| Formula | Symmetry | Theory | Predicted band-gap energy [eV] |
|---|---|---|---|
| tetragonal LaRh4P3 | P4/mmm, #123 | ML-r2SCAN meta-GGA | 0.00 |